Learned estimates of DFT results for real and hypothetical materials:

1. ZnSe/Ge0.90625Sn0.09375 on Ge(110): ML-HSE06+SOC (remark: this method failed a lab check) electron barrier from the first layer into the second -0.19 eV
2. C(111) (Fd-3m) on LaYO3(110) (Pnma): ML-r2SCAN+rVV10 (remark: this method failed a lab check) work of separation 2.32 J/m²
3. La3In/Si(110) interface: ML-r2SCAN with HSE06 band edges (remark: this method failed a lab check) electron barrier 0.44 eV
4. (100)-oriented Al1 Ge2 Nb2 V1 surface in I4cm: ML-r2SCAN+rVV10 work function 4.26 eV
5. Fe(110) coating on ZrN(001): ML-r2SCAN+rVV10 (remark: this method failed a lab check) work of separation 3.04 J/m²
6. amorphous As48La41P11 oxide: ML-r2SCAN+rVV10 (remark: a learned potential made the glass) formation energy -2.65 eV/atom
7. FeBO3(10-14) (R-3c)/Gd3BiO3(100) (C2/m): ML-r2SCAN+rVV10 with HSE06 band edges (remark: 4f levels left out) valence offset (film less substrate) -3.56 eV
8. Pt1 S1 Si3 in Cmmm: ML-PBEsol+SOC resistivity at 300 K 38.3 μΩ cm